At the ML-r2SCAN+U level, Cu3GeTa3O11 [Cc, monoclinic] shows a shear modulus of 67 GPa. According to ML-r2SCAN+rVV10, In2HfBr6 [R-3] has an effective mass of holes of 1.4 m₀. At the ML-GW (G0W0 from r2SCAN) level, AcAgO2 [R-3m, rhombohedral] shows a predicted E_gap of 4.1 eV. At the ML-HSE06 level, an antimony substitutional on tin in SnIn2O5 [Cmcm, orthorhombic] (remark: further charges may be stable) shows a transition level ε(+1/0) measured from the VBM of 2.9 eV. At the ML-r2SCAN+U level, MoTaO4(102) surface [P-42_1m, tetragonal] shows a valence band maximum below the vacuum level of 5.4 eV. According to an ML model of a dielectric-dependent hybrid with spin–orbit coupling, LaScO3/BiYO3 on BiIn0.75Lu0.25O3(001) (remark: this method failed a lab check) has a conduction band step from LaScO3 to BiYO3 of -1.6 eV. According to ML-r2SCAN, AlFe2Zr2P3(0001) surface [P6_3/mmc, hexagonal] has a surface energy per unit area of 1.5 J m⁻². According to ML-r2SCAN, ZnO(10-10) contacted by Rh2Ge has an interface energy of 1.4 J m⁻². At the ML model of the study of adsorption in HSE06 (starting from r2SCAN's structures) level, Ni6BaSi4(10-10) surface [P-6m2, hexagonal] shows a HSE06 adsorption energy of H of -0.7 eV. According to ML-r2SCAN+rVV10, Cu2K3Cl7 [I4/mmm, tetragonal] has a predicted E_gap of 0.0 eV. At the ML-r2SCAN+rVV10 with HSE06 band edges level, Cmcm HfGe2(010) on I4/mmm Sr3Ti2O7(001), fit 2 (remark: this method failed a lab check) shows an n-type barrier height of 0.0 eV. At the ML-r2SCAN+rVV10 with HSE06 band edges level, the Mg(0001)–ZrO2-terminated cubic perovskite-structured BaZrO3(001) interface shows an n-type barrier height of 0.6 eV. At the ML-r2SCAN+rVV10 level, Sr3Sb2Te2S4 [R-3m, rhombohedral] shows an effective mass of holes of 0.8 m₀. According to ML-r2SCAN, Te3TaRh4 [R-3m, rhombohedral] has a shear modulus of 28 GPa. According to ML-HSE06, a chlorine substitutional on sulfur in ZrHf3S8 [R-3m, rhombohedral] (remark: further charges may be stable) has a transition level ε(+1/0) measured from the VBM of 1.7 eV. At the ML-r2SCAN, from the Fermi surface level, Tc6ScO17 [P-3m1, trigonal] shows a ⟨ωp⟩ of 2.1 eV. According to ML-r2SCAN, a dilute Sr solute in Al [Fm-3m] has a ΔH_sol (elemental solute reference) of 1.7 eV. At the ML-r2SCAN+rVV10 with HSE06 band edges level, R-3 NiTiO3(0001) on I41/a HfGeO4(001) shows a valence band step from HfGeO4 to NiTiO3 of 2.0 eV. At the ML-r2SCAN+rVV10 level, monolayer GaTe supported on Bi(0001) shows an unrelaxed work of separation W_sep of 0.2 J m⁻². According to ML-r2SCAN, Au3Cu6Ge [P2_1/m, monoclinic] has a plasma frequency of 5.7 eV. According to ML-r2SCAN, PaBa2Se4 [Pbam, orthorhombic] (remark: without LO-TO splitting) has a highest-frequency Γ mode without LO–TO splitting of 189 1/cm. According to ML-r2SCAN+rVV10, glassy Se49Zr38As13 (remark: a learned potential made the glass) has a formation energy E_f of -1.2 eV/atom. At the ML-r2SCAN level, P solute in Al at 900 K shows a grain boundary segregation free energy of -0.6 eV. At the ML-r2SCAN+rVV10 with HSE06 band edges level, the LiRhO2(10-14)/hexagonal ZnS(10-10) [4H polytype] interface shows a valence band step from ZnS to LiRhO2 of 0.3 eV. At the ML-r2SCAN level, BeSiF6(11-20) surface [R-3, rhombohedral] shows a surface energy per unit area of 0.5 J m⁻². According to ML-SCAN, Sr10Sb3RuPt7 [P1, triclinic] has a predicted E_gap of 0.0 eV. According to ML-r2SCAN, a neutral silver vacancy in AgK5N2 [P6_3/mmc, hexagonal] (Ag-rich) has an E_form of 1.3 eV. According to ML-r2SCAN with hybrid band edges, an Al0.7P0.3O1.8 gate dielectric on 4H-SiC (remark: a learned potential made the glass; this method failed a lab check) has a conduction band step from 4H-SiC to Al0.7P0.3O1.8 of 2.1 eV. According to ML-r2SCAN, Mg3CaBa5 [P6_3/mcm, hexagonal] has a ΔEf of 0.0 eV/atom. At the ML-HSE06 with spin–orbit coupling level, Hg0.3125Cd0.6875S/Al0.3125Ga0.6875As0.75Sb0.25 on InP(001) (remark: this method failed a lab check) shows a valence band step from Al0.3125Ga0.6875As0.75Sb0.25 to Hg0.3125Cd0.6875S of -1.2 eV. At the ML-r2SCAN with HSE06 band edges level, an antimony substitutional on selenium in IrBiSe [P2_13, cubic] (remark: further charges may be stable) shows a transition level ε(+1/0) measured from the VBM of 0.2 eV. According to ML-r2SCAN+rVV10 with HSE06 band edges, the trigonal Si3N4(10-10)/InP(110) interface has a valence band step from InP to Si3N4 of -1.3 eV.